{"formula": "MgTi4", "sg": "Immm", "xc": "ML-r2SCAN", "density of states at the Fermi level [per eV per atom]": 0.710}
{"formula": "Ge2SnN2", "sg": "Cmce", "xc": "ML-r2SCAN", "daylight transmission at 10 nm thickness [%]": 48.5}
{"formula": "Ca3Cu2Si2GePd2", "sg": "P2/m", "xc": "ML-r2SCAN", "resistivity–mean free path product along the best axis [×10⁻¹⁶ Ω m²]": 13.5}
{"formula": "Y4PTe3", "sg": "I4/mmm", "xc": "ML-r2SCAN+rVV10", "width of the energy range where the principal components of Re ε differ in sign [eV]": 0.032}
{"formula": "BaLaAgS3", "sg": "C2/m", "xc": "ML-r2SCAN+rVV10", "vibrational Helmholtz free energy at 1000 K [meV per atom]": -446}
{"formula": "SrTb2Pd7B2", "sg": "R-3m", "xc": "ML-r2SCAN", "ρ [g/cm^3]": 9.8}
{"formula": "Y2TaLi5B2", "sg": "P4/mbm", "xc": "ML-r2SCAN", "lowest Drude plasma frequency [eV]": 1.59}
{"formula": "CaSc2F8", "sg": "C2/m", "case": "T = 300 K", "xc": "ML-r2SCAN", "coherences' conductivity κC as a percentage of total lattice thermal conductivity": 21.8}